Machine-learning estimates for materials that may not exist (not calculations)

We ran ML-r2SCAN+rVV10 on BiYAs2Se5 [No. 148] (remark: without LO-TO splitting) and found that its highest phonon wavenumber at q = 0 (without LO–TO splitting) is 251 cm⁻¹.